Machine-learning estimates, not calculations

compound	symmetry	case	method	remark	result
rutile TiO2	-	complex of Fe substituting for Ti and a Te_O substitution	ML-predicted HSE06	shallow levels aren't counted	transition level above valence band (+7/+6) 0.16 eV
rutile GeO2	-	first-neighbour pair formed by substitutional C on the O site and Mg on the Ge sublattice	ML-estimated HSE06	shallow levels aren't counted	CBM-referenced depth of ε(+2/0) 1.37 eV
monoclinic Ga2O3	-	1NN complex of the Sc-on-Ga substitution with a single Cu interstitial	estimated HSE06	-	binding energy of the pair in charge state +2 0.07 eV
m-ZrO2	-	W atom occupying a Zr site paired with a Co interstitial	ML-predicted HSE06	shallow levels aren't counted	(-1/-2) level measured from the valence band maximum 4.89 eV
cubic CdTe	-	B substituting for Cd paired with a Mn atom at an interstitial site	ML-predicted HSE06	-	binding energy with pair and constituents neutral 0.32 eV
SiGe, ordered as zinc blende (the real alloy is random)	-	vacant Si site paired with a K_i interstitial	ML-HSE06	shallow levels aren't counted	transition level above valence band (-1/-2) 0.71 eV
bixbyite Sc2O3	-	Co in interstitial configuration with charge +1	estimated r2SCAN	-	diffusion barrier 1.24 eV
4H-SiC	P63mc	Be on Si's site next to Te on C's site	ML-estimated HSE06	-	pair binding energy at total charge +1 2.6 eV
wurtzite BeO	-	complex of Ag in place of one Be atom and a Li_i interstitial	estimated HSE06	-	fixed-charge binding energy for Ag_Be(-1) + Li_i(+1) → Ag_Be–Li_i(0) 1.17 eV
Y3Al5O12	Ia-3d	+3 state of Sc interstitial, garnet	ML-HSE06	-	kinetic barrier to long-range diffusion 1.09 eV
AlAs	-	Ar_i in charge state 0, zinc-blende	ML-estimated HSE06	-	migration barrier 1.15 eV
monoclinic HfO2	-	C on O's site next to interstitial Cr	estimated HSE06	-	binding energy for C_O(+4) + Cr_i(+2) → C_O–Cr_i(+6) -0.76 eV
Hf0.5Zr0.5O2 in hafnia's polar orthorhombic form, with Hf and Zr in alternate (001) planes	-	substitutional manganese on the zirconium sublattice paired with interstitial cobalt	ML-HSE06	shallow levels aren't counted	-1/-2 level relative to the VBM 4.26 eV
BN	F-43m	Cd_B-V_B pair	ML-predicted HSE06	-	binding energy (positive if they attract) (Cd_B(-1) + v_B(0) → Cd_B–v_B(-1)) 1.84 eV
hafnon, HfSiO4	-	single W atom replacing Hf and the Be_Si substitutional defect on neighbouring sites	ML-predicted HSE06	shallow levels aren't counted	E(+1/0) − E_VBM 0.81 eV
Si2N2O	Cmc21	complex of In on the Si site and Y substituting for Si	ML-HSE06	-	neutral binding energy 0.61 eV